Machine-learning estimates (not calculations):

We ran ML-r²SCAN+rVV10 on As2 V1 Y3 [No. 156] and found that its bulk modulus is 73 GPa.

When Au3 In8 Pd1 [No. 65] is calculated with ML-r²SCAN+D4, the bulk modulus is 76 GPa.